ML-r²SCAN with HSE06 band edges predicts that a C dopant on an O site in beryllium oxide (P6_3mc, #186) (remark: further charges may be stable) has an acceptor ionization energy (-1/0) of 4.31 eV.